Approximate values from a learned model for materials that may not exist.

| Formula | Symmetry | System | Functional | Formation energy [eV] |
|---|---|---|---|---|
| Ti4InPN2 | P-6m2, No. 187 | point defect V_N×, N-rich conditions | ML-r²SCAN | 4.29 |